These calculated values have been blurred a little, so none is exact

## GaN (gallium nitride), Zn_{Ga}-S_{N} complex
approximate HSE results
E_b (E_F at the CBM, isolated defects minus complex): 0.56 eV